# Machine-learning estimates for materials that may not exist (not simulated directly)

Crystal & Space group & Method & Remark & Result \\
\hline
amorphous 42.3TiO$_{2}$·34.3SiO$_{2}$·14.3La$_{2}$O$_{3}$·9.1HfO$_{2}$ & - & ML-r2SCAN+rVV10 & a learned potential made the glass & tensile modulus 92 GPa \\
HfAg$_{2}$Te$_{2}$(010) & Cmmm, orthorhombic & ML-r2SCAN meta-GGA & - & specific surface energy 0.16 J/m2 \\